Learned estimates of DFT results for materials that may not exist (not first-principles results).

ML-r²SCAN gives chromium dioxide in P6_3/mmc (temp. 300 K) a phononic part of the thermal conductivity of 85 W m⁻¹ K⁻¹.

ML-r2SCAN+rVV10 predicts that silicon ditelluride in I-42d (temp. 300 K) has a phononic part of the thermal conductivity of 3.1 W m⁻¹ K⁻¹.

ML-r2SCAN+U predicts that Sr6MnIn(SmO3)6 in C2/c (temp. 300 K) has a phononic part of the thermal conductivity of 2.1 W m⁻¹ K⁻¹.

ML-r²SCAN gives ruthenium tetraphosphide in P2_1/c (temp. 300 K) a phononic part of the thermal conductivity of 22 W m⁻¹ K⁻¹.

ML-r2SCAN+rVV10 gives CdMgSe2 in Pbam (at 300 K) a phononic part of the thermal conductivity of 1.7 W m⁻¹ K⁻¹.

ML-r2SCAN+U predicts that barium cobaltite in Cmcm (temp. 300 K) has a phononic part of the thermal conductivity of 5 W m⁻¹ K⁻¹.

ML-r²SCAN gives Sr3La3InNiSn3Se13 in P-1 (at 300 K) a phononic part of the thermal conductivity of 0.7 W m⁻¹ K⁻¹.

ML-r²SCAN predicts that Tl2Au4S3 in Pmmn (temp. 300 K) has a phononic part of the thermal conductivity of 0.5 W m⁻¹ K⁻¹.

ML-r²SCAN predicts that BaTi3Pt3O11 in Cmc2_1 (temp. 300 K) has a phononic part of the thermal conductivity of 4 W m⁻¹ K⁻¹.

ML-r2SCAN+rVV10 gives EuBeMgS3 in Pnma (temp. 300 K) a phononic part of the thermal conductivity of 3.0 W m⁻¹ K⁻¹.

ML-r²SCAN gives Li5NbO5 in C2/m (temp. 300 K) a phononic part of the thermal conductivity of 4 W m⁻¹ K⁻¹.

ML-r²SCAN predicts that calcium pyrovanadate in C2 (temp. 300 K) has a phononic part of the thermal conductivity of 2.0 W m⁻¹ K⁻¹.